Values estimated by a neural network

According to ML-r²SCAN, the (101) facet of YPdAg$_{2}$ (space group Pmmn) has an E$_{surf}$ of 1.20 J m⁻².
According to ML-r2SCAN+rVV10, cubic Pr$_{2}$O$_{3}$(110) on a tetragonal SrS$_{2}$(112) substrate (remark: this method failed a lab check) has a work of separation of 1.15 J m⁻².
At the ML-r²SCAN level, Sc$_{3}$CoGa$_{5}$ (space group Amm2) shows a plasma frequency ω$_{p}$ of 2.57 eV.
At the ML-r²SCAN level, a neutral O vacancy defect (VO) in ordered Hf$_{14.5}$Ti$_{0.5}$O$_{16}$N$_{9}$ (space group Cm) (O-rich) shows a defect formation energy of 6.03 eV.
At the ML-HSE06 level, the (112) facet of Li$_{2}$ZnS$_{2}$ (space group P4$_{2}$/nmc) (from the bulk band edges) shows an ionization energy of 6.00 eV.
According to ML-r²SCAN, Rb$_{2}$LaNb$_{2}$O$_{7}$F (space group P4/mmm) (remark: without LO-TO splitting) has a highest phonon wavenumber at q = 0 (without LO–TO splitting) of 887 1/cm.
At the ML-r2SCAN+rVV10 level, the Ru(0001)/ML Bi$_{2}$Te$_{3}$ junction shows an unrelaxed W$_{sep}$ of 1.90 J m⁻².
At the ML-r²SCAN level, Y$_{2}$VIr$_{3}$ (space group R$\bar{3}$m) shows a bulk modulus B$_{0}$ of 187 GPa.